Machine-learning estimates, not calculations

Calculations on the aluminum-fluorine pair (Al_{Ge}–F_{Ge}) in alpha-Ge with estimated HSE06 (remark: shallow levels aren't counted) yield an E(+/0) - E_VBM of 0.32 eV.
Calculations on S on O's site next to Zr on Al's site in α-Al2O3 (space group R-3c) with ML-predicted HSE06 (remark: shallow levels aren't counted) yield an E(0/-) - E_VBM of 7.09 eV.
Calculations on Ge on C's site next to Ge on Si's site in 4H-SiC (space group P63mc) with ML-estimated HSE06 (remark: shallow levels aren't counted) yield an E(+/0) - E_VBM of 0.37 eV.
With ML-HSE06, we obtain for the selenium-iron pair (Se_{Si}–Fe_{i}) in diamond cubic Si (space group Fd-3m) (remark: shallow levels aren't counted) an E(+/0) - E_VBM of 0.76 eV.